Estimates, from a fitted model

For each compound: ML-estimated room-temperature thermal conductivity [W/(m K)]; ML-estimated isotropic shear modulus [GPa]; ML-estimated polycrystalline bulk modulus [GPa]; ML-estimated average volume per atom [Å³ per atom]
Fe2.92Si0.5Ge0.52O2 | 4.02, 59, 153, 11.17
Zn2WS4 | 3.75, 25.3, 40.6, 20.3
Ti0.4Si0.6O2 | 6.2, 68, 98, 11.91
V3B5 | 78, 235, 262, 8.21
Sr2BaO4 | 1.41, 38.6, 79, 17.40
RbBi2O4 (Pnma) | 1.20, 18.3, 33.1, 19.25
SrY2Se4 | 1.78, 27.7, 57, 27.3
Y3Mn5O12 | 3.50, 78, 159, 11.54
Zn0.5Be0.5Se | 8.8, 38.9, 76, 19.70
K2Ge2O5 | 2.69, 23.2, 45.6, 16.29
InP0.33As0.67 | 14.4, 30.8, 61, 27.1
BaAg2SiSe4 | 0.469, 15.9, 42.3, 25.8
Nd1.8Er0.2SO2 (P-3m1) | 5.5, 60, 112, 18.16
Ba4TiMn6O12 | 1.82, 48.0, 103, 14.54
C3H6P4I6 | 1.77, 5.8, 9.9, 23.3
Co7Se2Cl6O8 | 2.42, 20.9, 40.2, 16.21